compound; space group; case; theory; remark; (0/−) acceptor level above the valence band [eV]
strontium gallium oxide Sr5Ga6O14; P21/c; Mn(Ga) defect; ML-DFT-HSE06; further charges may be stable; 3.21